Values estimated by a neural network for materials that may not exist (not simulated directly)

We ran ML-HSE06 on Tl2Mn3RhF12 (C2/m, no. 12) and found that its estimated band gap Eg is 2.9 eV. We ran ML-HSE06 on CASN (R3m, no. 160) and found that its estimated band gap Eg is 3.9 eV. When Sc2Zr7O2N8 (R-3m, no. 166) is calculated with ML-HSE06, the estimated band gap Eg is 0.0 eV. When Sr7PdRh8Te8O48 (C2, no. 5) is calculated with ML-HSE06, the estimated band gap Eg is 1.8 eV. We ran ML-HSE06 on TlBaB5O10 (P21/c, no. 14) and found that its estimated band gap Eg is 3.8 eV. We ran ML-HSE06 on CdAl4As4Te (Pmn21, no. 31) and found that its estimated band gap Eg is 2.0 eV. When silicon diarsenide (Pbam, no. 55) is calculated with ML-HSE06, the estimated band gap Eg is 1.6 eV. We ran ML-HSE06 on Ca2FeCrSe5 (P1, no. 1) and found that its estimated band gap Eg is 1.0 eV. We ran ML-GW (G0W0@r2SCAN) on PtSnSe4 (C2/m) and found that its estimated band gap Eg is 1.2 eV. When Sc3Ge6N11 (P4bm, no. 100) is calculated with ML-DD-r2SCANH with spin-orbit coupling, the estimated band gap Eg is 4.3 eV. When Mn(SO4)2 (R3) is calculated with ML-HSE06, the estimated band gap Eg is 2.1 eV. We ran ML-HSE06 on Ta2PdTe6 (C2/m) and found that its estimated band gap Eg is 0.0 eV. We ran ML-HSE06 on CuSn(PO4)2 (P21/m, no. 11) and found that its estimated band gap Eg is 4.2 eV. We ran ML-G0W0 with spin-orbit coupling on Sr8Sc8S19 (Cm) and found that its estimated band gap Eg is 1.1 eV. When LiGdP4O12 (C2/c) is calculated with ML-HSEsol, the estimated band gap Eg is 7.8 eV. When MnVSiO5 (Cc, no. 9) is calculated with ML-HSE06, the estimated band gap Eg is 2.3 eV.